compound, method, interface energy [J/m²]
Pd₂Ge/β-Ga₂O₃(100) metal-semiconductor junction, ML-DFT-r2SCAN, 1.8
MoIr₃/GaAs(110) metal-semiconductor junction, ML-DFT-r2SCAN, 1.3